formula  space group  case  method  valence band maximum below the vacuum level [eV]
ordered In<sub>0.5</sub>Al<sub>0.5</sub>Cl<sub>2</sub>  No. 62  (210) slab  ML-r2SCAN  7.2
K4CeY3AsS10  Cm  (010) surface  ML-r2SCAN+rVV10  4.5
Sr<sub>8</sub>Sc<sub>8</sub>Te<sub>15</sub>O<sub>5</sub>  No. 71  (101) slab  ML-r2SCAN+U+rVV10  4.7
Mg4Ta2O9  P1  (11-1) surface  ML-r2SCAN+U  6.7